Estimated by a model fitted to DFT

CdTe (F-43m), P migration by the interstitial mechanism, zinc-blende, charge +1 | surrogate r²SCAN | migration barrier: 0.58 eV
diamond-cubic Ge (Fd-3m), F on Ge's site next to interstitial F | estimated HSE | pairing energy for neutral pair from neutral constituents (energy cost of separating the pair): 2.32 eV
zinc-blende InP (F-43m), F on P's site next to Sn on In's site | ML-HSE (remark: shallow levels aren't counted) | (+/0) donor level above the valence band: 1.25 eV
zircon-type hafnium(IV) silicate, carbon–magnesium complex (C_Hf–Mg_Hf) | ML-predicted HSE | pairing energy for neutral pair from neutral constituents (energy cost of separating the pair): 1.43 eV
alpha-Al2O3 (R-3c), In on Al's site next to Sn on Al's site | estimated HSE (remark: shallow levels aren't counted) | (-/3-) transition level above the valence band: 7.82 eV
wurtzite zinc monoxide (P63mc), interstitial ruthenium (Ru_i) diffusion, +1 charge state | ML-predicted HSE | migration barrier: 0.97 eV
HfO2 (P21/c), Pd migration by the interstitial mechanism, monoclinic, charge 0 | ML-predicted r²SCAN | migration barrier: 2.24 eV
3C-carborundum, aluminum–nitrogen complex (Al_C–N_C) | ML-predicted HSE | pairing energy for (Al_C–N_C) (q = +1) from Al_C (q = 0) + N_C (q = +1) (energy cost of separating the pair): 0.34 eV
rhombohedral lanthanum aluminium oxide (R-3c), nitrogen–zinc complex (N_O–Zn_Al) | estimated HSE | pairing energy for (N_O–Zn_Al) (q = +5) from N_O (q = +4) + Zn_Al (q = +1) (energy cost of separating the pair): 0.62 eV
monoclinic ZrO2 (P21/c), I on O's site next to Mg on Zr's site | surrogate HSE (remark: shallow levels aren't counted) | (-/2-) double acceptor level above the valence band: 5.18 eV
ordered Hf0.5Zr0.5O2 (Pc), lanthanum–manganese complex (La_Zr–Mn_i), ordered arrangement of the alloy atoms | ML-estimated HSE | pairing energy for neutral pair from neutral constituents (energy cost of separating the pair): 3.32 eV
beta-Ga2O3 (C2/m), Ca on Ga's site next to Y on Ga's site | estimated HSE | pairing energy for neutral pair from neutral constituents (energy cost of separating the pair): 0.09 eV
WC-type tantalum(III) nitride (P-6m2), Vac_N-mediated Si_N diffusion | estimated r²SCAN | migration barrier: 5.37 eV
carbon (Fd-3m), boron–hydrogen complex (B_C–H_i) | ML-HSE | pairing energy for neutral pair from neutral constituents (energy cost of separating the pair): 3.61 eV
2H-tungsten(IV) selenide, aluminum–germanium complex (Al_W–Ge_W) | ML-HSE | pairing energy for (Al_W–Ge_W) (q = -1) from Al_W (q = -1) + Ge_W (q = 0) (energy cost of separating the pair): 0.12 eV
zinc-blende AlAs (F-43m), C on Al's site next to Ta on Al's site | ML-HSE | pairing energy for Fermi energy at the valence band edge (energy cost of separating the pair): -0.51 eV
zinc-blende GaAs (F-43m), Al on Ga's site next to Se on As's site | ML-estimated HSE | pairing energy for neutral pair from neutral constituents (energy cost of separating the pair): 0.03 eV
anatase titanium(IV) oxide, calcium–rhenium complex (Ca_Ti–Re_Ti) | ML-predicted HSE (remark: shallow levels aren't counted) | (+/0) donor level above the valence band: 2.87 eV
diamond cubic Si (Fd-3m), interstitial Cr next to interstitial Cu | surrogate HSE | pairing energy for (Cr_i–Cu_i) (q = 0) from Cr_i (q = 0) + Cu_i (q = 0) (energy cost of separating the pair): 0.66 eV
cuprite red copper oxide, chlorine–nitrogen complex (Cl_O–N_O) | ML-predicted HSE (remark: shallow levels aren't counted) | (+/0) donor level above the valence band: 0.26 eV
rutile germanium(IV) oxide (P42/mnm), interstitial sulfur (S_i) diffusion, neutral | ML-HSE | migration barrier: 0.82 eV
zinc-blende GaP (F-43m), S on P's site next to a vacancy of Ga | estimated HSE | pairing energy for Fermi energy at mid-gap (energy cost of separating the pair): 1.77 eV
α-quartz SiO2 (P3221), Sn on Si's site next to interstitial C | ML-HSE | pairing energy for (Sn_Si–C_i) (q = -2) from Sn_Si (q = 0) + C_i (q = -2) (energy cost of separating the pair): 1.69 eV
beta-trisilicon tetranitride (P63/m), boron–iron complex (B_Si–Fe_Si) | surrogate HSE (remark: shallow levels aren't counted) | (+/0) donor level above the valence band: 0.23 eV
CuAu-type In0.5Ga0.5As, vacancy–vacancy complex (Vac_In–Vac_In), ordered arrangement of the alloy atoms | ML-predicted HSE | pairing energy for (Vac_In–Vac_In) (q = -1) from Vac_In (q = -1) + Vac_In (q = 0) (energy cost of separating the pair): 1.06 eV
rhombohedral yttrium oxide fluoride (R-3m), interstitial zirconium (Zr_i) diffusion, +2 charge state | surrogate r²SCAN | migration barrier: 1.84 eV
wurtzite gallium mononitride, lanthanum–yttrium complex (La_Ga–Y_Ga) | ML-estimated HSE | pairing energy for (La_Ga–Y_Ga) (q = 0) from La_Ga (q = 0) + Y_Ga (q = 0) (energy cost of separating the pair): -0.05 eV
rutile SnO2 (P42/mnm), Mg on Sn's site next to Te on O's site | surrogate HSE | pairing energy for neutral pair from neutral constituents (energy cost of separating the pair): 3.04 eV
alpha-SnO (P4/nmm), Ag on Sn's site next to Sc on Sn's site | ML-estimated HSE (remark: shallow levels aren't counted) | (+/0) donor level above the valence band: 0.02 eV
zinc-blende gallium(III) antimonide (F-43m), lanthanum–vacancy complex (La_Ga–Vac_Sb) | estimated HSE (remark: shallow levels aren't counted) | (+/-) transition level above the valence band: 0.36 eV
zinc-blende boron monoarsenide (F-43m), interstitial molybdenum (Mo_i) diffusion, +2 charge state | ML-estimated r²SCAN | migration barrier: 2.26 eV
hexagonal La2O3 (P-3m1), interstitial C next to interstitial F | surrogate HSE | pairing energy for Fermi energy at mid-gap (energy cost of separating the pair): 1.03 eV